Throughout this document, values are a machine-learned model's estimates of what the named functional would produce, not calculations or measurements. Some random noise has been added.

For the work of separation (relaxed separated slabs minus the joined interface, per unit area, with the impurity on its preferred side) of the interface between Mo(110) and ZrN(110) (rock salt structure) containing 6.8e14 O atoms per square centimetre (remark: not checked against measurements), surrogate r2SCAN yields 1.0 J/m2.
For Mo(110) bonded to BaO-ended cubic perovskite-type BaTiO3(001) with an amount of Ti equivalent to 1/4 ML in between (remark: not checked against measurements), we find the surrogate r2SCAN relaxed separation work (lower of the values for leaving the impurity on the film or on the substrate) to be 1.2 J/m2.
Surrogate r2SCAN+rVV10 | the Rh(111)/Al2O3(0001) (corundum structure) interface with 0.62 ML of Cl (remark: this method failed a lab check: a work of adhesion's change between two substrates) | relaxed work of separation (impurity left on the energetically preferred surface) | 0.6 J/m2
If you need the interfacial work of separation (both surfaces relaxed, impurity retained by the one that binds it more strongly) for an interface holding 6.0 Cl atoms per square nanometre between Cu(111) and MnP-type NiSi(011) (remark: this method has passed no lab check, and failed one on pairs that react), surrogate r2SCAN+rVV10 gives 0.7 J/m2.
Checked the surrogate HSE06 pairing energy (isolated neutral defects minus neutral pair, positive if bound) for the first-neighbour pair formed by a vacancy on the W sublattice and Ge substituting for W in bulk 2H-WSe2 and got 0.3 eV.
Note on the Al interstitial at the SiGe(110) face beneath a layer of ErS (remark: an idealized interface): dopant segregation energy (best interface site relative to the semiconductor interior, negative if the interface is preferred) with surrogate r2SCAN is -3.4 eV.
